Estimates for ideal, clean interfaces

Ti(0001)–ZrO2(001) (baddeleyite structure) interface | surrogate r2SCAN+rVV10 (remark: this method failed a lab check: a work of adhesion's change between two substrates) | work of separation: 3.1 J/m²
Hf2Ge(211) (I4/mcm)/MgWO4(010) (P2/c) interface | surrogate r2SCAN+rVV10 (remark: this method failed a lab check: work of separation) | work of separation: 1.4 J/m²
TiSi2(001) (Fddd)/Co2FeGa(100) (Fm-3m) interface | surrogate r2SCAN+rVV10 | work of separation: 4.1 J/m²
Pb(100) (Fm-3m)/NiS(02-21) (R3m) interface | surrogate r2SCAN+rVV10 | work of separation: 1.1 J/m²
TaO2(100) (P42/mnm)/Ti3Al(0001) (P63/mmc) interface | surrogate r2SCAN+rVV10 | work of separation: 3.3 J/m²
AgScSe2(10-12) (P-3m1)/Sr3Ti2O7(001) (I4/mmm) interface | surrogate r2SCAN+rVV10 | work of separation: 1 J/m²
V2B3(010) (Cmcm)/RbPrSe2(0001) (R-3m) interface | surrogate r2SCAN+rVV10 (remark: this method failed a lab check: work of separation) | work of separation: 0.4 J/m²
Ce(001)–SrF2(110) (fluorite structure) interface | surrogate r2SCAN+rVV10 (remark: this method failed a lab check: a work of adhesion's change between two substrates) | work of separation: 0.7 J/m²
TiB(101) (Pnma)/Ba3Nb2O8(01-12) (R-3m) interface | surrogate r2SCAN+rVV10 (remark: this method failed a lab check: work of separation) | work of separation: 1.7 J/m²
Pm-3m TmIn3(100) on Immm K2PtS2(001) | surrogate r2SCAN+rVV10 (remark: this method failed a lab check: work of separation) | work of separation: 0.4 J/m²
Er(0001) (P63/mmc)/YVO4(100) (I41/amd) interface | surrogate r2SCAN+rVV10 (remark: this method failed a lab check: work of separation) | work of separation: 2.4 J/m²
TiW(100) (Fd-3m) [bcc (100)]/Ti(0001) (P63/mmc) interface | surrogate r2SCAN+rVV10 | work of separation: 4.2 J/m²
Cr3C2(001) (Pnma)/PtSi(101) (Pnma) interface | surrogate r2SCAN+rVV10 | work of separation: 3.6 J/m²
Sr(001)–TiO2-terminated SrTiO3(001) (cubic perovskite structure) interface | surrogate r2SCAN+rVV10 (remark: this method failed a lab check: a work of adhesion's change between two substrates) | work of separation: 1.9 J/m²
P21/c Pt5Se4(001) on Fm-3m MgSe(100) | surrogate r2SCAN+rVV10 (remark: this method failed a lab check: work of separation) | work of separation: 0.7 J/m²
Fm-3m Cu(100) on Pm-3m LuMg(111) | surrogate r2SCAN+rVV10 | work of separation: 2.8 J/m²